Neural-network predictions for possibly hypothetical materials.

RbMn$_{3}$FeO$_{8}$ in Cm by ML-r²SCAN+U => valence-band hole effective mass 7 m0